Rough figures, taken from calculations and perturbed at random

Calculations on B substituting for Ga with F occupying one N site as its nearest neighbour in wurtzite GaN with approximate HSE06 yield a binding energy (Fermi level at the valence band's top) of 1.45 eV.
Calculations on S on C's site in 4H-SiC (space group P63mc) with approximate HSE06 yield a position of the +1/0 level above the VBM of 2.79 eV.
With approximate HSE06, we obtain for B in place of one Si atom paired with Hf substituting for Si in quartz (SiO2) (space group P3221) (remark: the host may rearrange around B_Si–Hf_Si(+1)) a complex binding energy with E_F at the valence band's top of 0.15 eV.
Calculations on the Sn-on-Zn substitution paired with Li at a site normally held by Zn at nearest-neighbour distance in wurtzite ZnO with approximate HSE06 (remark: a level of Li_Zn(0) may be missing; Li_Zn probably holds its hole too weakly here) yield a binding energy of the neutral pair of 3.5 eV.
Calculations on the 1NN complex of the Li_i defect with the Ca_Ga substitutional defect in monoclinic Ga2O3 with approximate HSE06 yield a binding energy (positive if they attract) (between neutral defects) of 4.18 eV.
Calculations on the 1NN complex of the C_O substitutional defect with Ti occupying one Hf site in monoclinic HfO2 with approximate HSE06 (remark: some electrons of C_O–Ti_Hf(-3) may be the host's own) yield a ε(-2/-3) measured down from the conduction band edge of 1.04 eV.
Calculations on the first-neighbour pair formed by the Mg_Zr substitutional defect and a vacant O site in baddeleyite (ZrO2) with approximate HSE06 (remark: the host may rearrange around Mg_Zr–v_O(+2)) yield a distance of the +2/0 level below the conduction band of 4.13 eV.
With approximate HSE06, we obtain for S at a site normally held by N in the first coordination shell of Hf substituting for Al in wurtzite AlN a binding energy (positive if they attract) (between neutral defects) of 1.27 eV.
With approximate HSE06, we obtain for a single H interstitial and one Ti atom in place of a host Hf atom on neighbouring sites in HfZrO4 (space group Pc) (an ordered alloy) a binding energy (attraction positive) for Ti_Hf(-1) + H_i(+1) → Ti_Hf–H_i(0) of 0.34 eV.
Calculations on Zn substituting for Y in cubic Y2O3 (space group Ia-3) with approximate HSE06 (remark: some electrons of Zn_Y(-3) may be the host's own) yield a transition level below conduction band (-1/-3) of 0.4 eV.